Neural-network predictions:

* amorphous Hf79Nb13Al8 oxide: ML-r2SCAN with HSE06's shift (remark: a learned potential made the glass; this method failed a lab check) predicted E_Tauc 4.45 eV